Approximate values from a learned model for materials that may not exist.

At the ML-DFT (r2SCAN) level, Ag₂AuGaO₆Sc₂ in P3̄m1 shows a mean κ_lat at 300 K with no phonon–isotope scattering (r2SCAN phonon BTE) of 14.5 W/(m·K).